Surrogate-model predictions

* P-6m2 WC(10-11) on P63/mmc AuSn(0001): ML-predicted r2SCAN+rVV10 work of separation 2.96 J/m²
* trigonal CaMg₂As₂(101̄1) on tetragonal PbClF(001): ML-predicted r2SCAN+rVV10 work of separation 0.42 J/m²
* rhombohedral HgIn(112̄0) on hexagonal LaSeF(101̄2): ML-predicted r2SCAN+rVV10 (remark: this method failed a lab check: work of separation) work of separation 0.76 J/m²
* cubic ErMg(111) on orthorhombic YFeO₃(110): ML-predicted r2SCAN+rVV10 (remark: this method failed a lab check: work of separation) work of separation 3.3 J/m²
* tetragonal ZrGeO₄(112) on orthorhombic Ag₃PS₄(100): ML-predicted r2SCAN+rVV10 work of separation 0.81 J/m²
* hexagonal ThIr₅(0001) on hexagonal PrBr₃(101̄0): ML-predicted r2SCAN+rVV10 (remark: this method failed a lab check: work of separation) work of separation 0.78 J/m²
* hexagonal NbGe₂(0001) on monoclinic Nb₂O₅(100): ML-predicted r2SCAN+rVV10 (remark: this method failed a lab check: work of separation) work of separation 1.37 J/m²
* tetragonal Nb₃Si₂(100) on cubic BAs(110): ML-predicted r2SCAN+rVV10 (remark: this method failed a lab check: work of separation) work of separation 2.4 J/m²
* cubic ScPd₃(100) on orthorhombic InGaN₂(100) [wurtzite (11-20)]: ML-predicted r2SCAN+rVV10 (remark: this method failed a lab check: work of separation) work of separation 3.58 J/m²
* Fm-3m Pd(110) on Pnma GdScO3(110): ML-predicted r2SCAN+rVV10 (remark: this method failed a lab check: work of separation) work of separation 1.55 J/m²
* hexagonal MoC(112̄0) on rhombohedral SrZrN₂(101̄4): ML-predicted r2SCAN+rVV10 (remark: this method failed a lab check: work of separation) work of separation 1.62 J/m²
* cubic Th(111) on trigonal GaPO₄(0001): ML-predicted r2SCAN+rVV10 (remark: this method failed a lab check: work of separation) work of separation 2.85 J/m²